Machine-learning estimates, not calculations

ML-estimated r2SCAN+rVV10 predicts that a film of pentatitanium trisilicide (10-11) (P63/mcm) on RbSmSe2(0001) (R-3m) (remark: this method failed a lab check: work of separation) has a work per unit area to separate the interface into two free surfaces of 0.46 J/m².
ML-estimated r2SCAN+rVV10 predicts that a film of ScPt3(110) (Pm-3m) on TmIn3(110) (Pm-3m) has a work per unit area to separate the interface into two free surfaces of 3.7 J/m².
ML-estimated r2SCAN+rVV10 predicts that a film of discandium carbide (0001) (P-3m1) on dinickel silicide (001) (Pnma) has a work per unit area to separate the interface into two free surfaces of 3.68 J/m².
ML-estimated r2SCAN+rVV10 gives the corundum-type alumina(11−20)–yttrium(0001) interface (remark: this method failed a lab check: a work of adhesion's change between two substrates) a reversible work per unit area to separate the interface into two free surfaces of 2.18 J/m².
ML-estimated r2SCAN+rVV10 predicts that Fm-3m BaTe(100) on Fd-3m Ge(100) has a work per unit area to separate the interface into two free surfaces of 0.6 J/m².
ML-estimated r2SCAN+rVV10 predicts that a film of NbIr3(110) (Pm-3m) on lanthanum monotelluride (100) (Fm-3m) has a work per unit area to separate the interface into two free surfaces of 2.86 J/m².
ML-estimated r2SCAN+rVV10 predicts that a film of zirconium digermanide (010) (Cmcm) on titanium trialuminide (001) (I4/mmm) has a work per unit area to separate the interface into two free surfaces of 4.12 J/m².
ML-estimated r2SCAN+rVV10 predicts that a film of palladium silicide (10-10) (P-62m) on niobium(110) (Im-3m) has a work per unit area to separate the interface into two free surfaces of 4.04 J/m².
ML-estimated r2SCAN+rVV10 predicts that a film of molybdenum monocarbide (10-10) (P-6m2) on Sr2Sn(100) (Pnma) (remark: this method failed a lab check: work of separation) has a work per unit area to separate the interface into two free surfaces of 1.53 J/m².
ML-estimated r2SCAN+rVV10 gives a film of platinum manganese (110) (P4/mmm) on bismuth selenide (0001) (R-3m) (remark: this method failed a lab check: work of separation) a work per unit area to separate the interface into two free surfaces of 1.14 J/m².
ML-estimated r2SCAN+rVV10 predicts that a film of LaNi2(110) (Fd-3m) on copper(100) (Fm-3m) has a work per unit area to separate the interface into two free surfaces of 3.17 J/m².
ML-estimated r2SCAN+rVV10 gives a film of dimolybdenum carbide (101) (Pbcn) on zirconium ditelluride (0001) (P-3m1) a work per unit area to separate the interface into two free surfaces of 1.71 J/m².
ML-estimated r2SCAN+rVV10 predicts that Pna21 ZnSiN2(010) on Fm-3m Ar(110) has a work per unit area to separate the interface into two free surfaces of 0.13 J/m².
ML-estimated r2SCAN+rVV10 gives R-3m Bi3Se4(0001) on Pm-3m YbHg(100) a work per unit area to separate the interface into two free surfaces of 2.79 J/m².
ML-estimated r2SCAN+rVV10 gives Zn(0001) on TiO2-ended SrTiO3(001) (cubic perovskite structure) (remark: this method failed a lab check: a work of adhesion's change between two substrates) a reversible work per unit area to separate the interface into two free surfaces of 0.69 J/m².
ML-estimated r2SCAN+rVV10 predicts that a film of LiGa(100) (Fd-3m) on Ba2BiSbO6(01-12) (R-3) (remark: this method failed a lab check: work of separation) has a work per unit area to separate the interface into two free surfaces of 0.83 J/m².
ML-estimated r2SCAN+rVV10 predicts that a film of AlInAs2(112) (P-4m2) [zincblende (110)] on Ba2BiSbO6(10-14) (R-3) has a work per unit area to separate the interface into two free surfaces of 1.24 J/m².
ML-estimated r2SCAN+rVV10 gives a film of yttrium diboride (10-11) (P6/mmm) on Nb2Se(001) (C2/m) a work per unit area to separate the interface into two free surfaces of 1.66 J/m².
ML-estimated r2SCAN+rVV10 predicts that Imm2 Cu2SnTe3(010) on Fm-3m Rb2SnCl6(100) (remark: this method failed a lab check: work of separation) has a work per unit area to separate the interface into two free surfaces of 0.15 J/m².
ML-estimated r2SCAN+rVV10 gives R3m NiS(02-21) on I-42d AgAlTe2(101) (remark: this method failed a lab check: work of separation) a work per unit area to separate the interface into two free surfaces of 0.53 J/m².
ML-estimated r2SCAN+rVV10 predicts that a film of NbPd3(112) (I4/mmm) on lanthanum gallate (110) (Pnma) (remark: this method failed a lab check: work of separation) has a work per unit area to separate the interface into two free surfaces of 2.02 J/m².
ML-estimated r2SCAN+rVV10 predicts that P42/mnm SnO2(110) on P21/c Ba3As14(010) has a work per unit area to separate the interface into two free surfaces of 1.17 J/m².
ML-estimated r2SCAN+rVV10 predicts that a film of Hf5Si3(10-10) (P63/mcm) on NaRhO2(0001) (R-3m) (remark: this method failed a lab check: work of separation) has a work per unit area to separate the interface into two free surfaces of 0.86 J/m².
ML-estimated r2SCAN+rVV10 predicts that a film of Pd4Se(001) (P-421c) on ruthenium monosilicide (100) (P213) (remark: this method failed a lab check: work of separation) has a work per unit area to separate the interface into two free surfaces of 3.65 J/m².
ML-estimated r2SCAN+rVV10 predicts that a film of dihafnium sulfide (10-12) (P63/mmc) on zirconia(11-1) (P21/c) (remark: this method failed a lab check: work of separation) has a work per unit area to separate the interface into two free surfaces of 2.22 J/m².
ML-estimated r2SCAN+rVV10 predicts that P42/mnm SnO2(100) on P41212 SiO2(001) has a work per unit area to separate the interface into two free surfaces of 1.98 J/m².
ML-estimated r2SCAN+rVV10 predicts that the hafnium monosilicide (111)–lead(001) interface (remark: this method has passed no lab check, and failed one on pairs that react) has a reversible work per unit area to separate the interface into two free surfaces of 1.36 J/m².
ML-estimated r2SCAN+rVV10 gives a film of FeCo(110) (Pm-3m) on cobalt distannide (100) (I4/mcm) a work per unit area to separate the interface into two free surfaces of 2.37 J/m².
ML-estimated r2SCAN+rVV10 gives a film of niobium-germanium(110) (Pm-3n) on Zn3Mo2O9(001) (P21/m) (remark: this method failed a lab check: work of separation) a work per unit area to separate the interface into two free surfaces of 2.4 J/m².
ML-estimated r2SCAN+rVV10 gives a film of gallium(001) (Cmce) on Al5C3N(0001) (P63/mmc) (remark: this method failed a lab check: work of separation) a work per unit area to separate the interface into two free surfaces of 0.8 J/m².
ML-estimated r2SCAN+rVV10 predicts that Fm-3m La(100) on Pm-3m TlCl(100) (remark: this method failed a lab check: work of separation) has a work per unit area to separate the interface into two free surfaces of 0.54 J/m².
ML-estimated r2SCAN+rVV10 gives a film of niobium(111) (Im-3m) on LaRh2(111) (Fd-3m) a work per unit area to separate the interface into two free surfaces of 3.48 J/m².